Estimates, from a fitted model

Columns: ML-estimated bulk modulus K [GPa]; ML-estimated Debye temperature Θ_D [kelvins]; ML-estimated energy of formation [eV atom⁻¹]; ML-estimated thermal conductivity [W/(m K)]
EuCoO3 is 180 440 -2.42 5.9
Ba5Zn4P3F9 is 62 310 -2.73 1.75
In4ReH4NO6 is 100 350 -1.24 2.80
Zn0.66Be0.34Te is 55 250 -0.54 7.6
tetragonal Sr2MnGe2H0.1S5.9O (P-42_1m) is 48 270 -1.46 1.10
PWO2 is 90 320 -1.61 12.2
Ge0.99Ga0.01Se is 35 220 -0.28 1.82
Fe4B6O15 is 180 720 -2.27 12.6
Ta4Ti6AlGe is 150 310 -0.31 9.4
Sc2P4Se13 is 19 170 -0.61 2.09
VCaRhO5 is 90 420 -2.28 3.57
Si0.96Ge0.04C1.017B0.015 is 210 1100 -0.32 115
CsAlIrO4 is 60 280 -2.00 2.46
Ni2Mo3C0.83N0.17 is 320 500 -0.14 12.3
RuTiO3 is 220 540 -2.19 6.3
Ba(NF3)2 is 22 200 -1.78 1.21